We used a machine-learned model to estimate what the named method would give for every value below; these are not calculations or measurements. Some random noise has been added.

With estimated r²SCAN, the interfacial dopant segregation energy for vanadium at an interstitial site at the interface of LaSi₂ on SiGe(100) (remark: an idealized interface) is -1.4 eV.
For Sn occupying one Si site at the buried interface of Er₅Si₃-covered Si(100) (remark: an idealized interface), the estimated r²SCAN dopant segregation energy (best interface site relative to the semiconductor interior, negative if the interface is preferred) is about -0.27 eV.
The solute segregation energy (energy with the dopant at its preferred interface site less that with it in the semiconductor) for Al on a host lattice site placed at the Ag-on-Ge(111) interface (remark: an idealized interface), according to estimated r²SCAN, is -0.2 eV.
We consider the B_Si substitutional defect at the boundary between Si(111) and a film of Fe₃Si (remark: an idealized interface), for which the estimated r²SCAN dopant segregation energy is -0.2 eV.
Here the interfacial dopant segregation energy for the MoSi₂ (MoSi2 type)/Ge(111) interface with interstitial Pd (remark: an idealized interface) is given by estimated r²SCAN as -1.6 eV.
Based on estimated r²SCAN, the segregation energy per dopant atom for Sn substituting for Si at the interface that SiGe(100) forms with NbSi₂ (remark: an idealized interface) is estimated at about 0.00 eV.
Method: estimated r²SCAN; property: best-site segregation energy (interface minus semiconductor interior); structure: an extra Nb atom between lattice sites located at the Si(110)/Ru boundary (remark: an idealized interface); value: -3.1 eV.
Estimated r²SCAN puts the segregation energy (negative when the best interface site is more stable than a site inside the semiconductor) for an extra Zr atom between lattice sites placed at the ScSi (CrB type)-on-Si(111) interface (remark: an idealized interface) at -1.3 eV.
Checked the estimated r²SCAN segregation energy (negative when the best interface site is more stable than a site inside the semiconductor) for one Li atom in an interstitial position at an interface site in the Hf (hcp)/Si(110) stack (remark: an idealized interface) and got -0.3 eV.
In the estimated r²SCAN description of the Nb₃Ge/Si(111) heterointerface hosting an interstitial F atom (remark: an idealized interface), the bulk-to-interface segregation energy is -1.9 eV.
With exchange and correlation described by estimated r²SCAN, the dopant segregation energy for the Se-on-Si substitution at the buried interface of Er-covered Si(111) (remark: an idealized interface) is -1.8 eV.
Estimated r²SCAN predicts the segregation energy (energy change on moving the dopant from inside the semiconductor to its most stable interface site) for interstitial Zr in the interfacial region of Cu₂As (relaxed from COD 1527863)/Si(100) (remark: an idealized interface) to be about -2.4 eV.
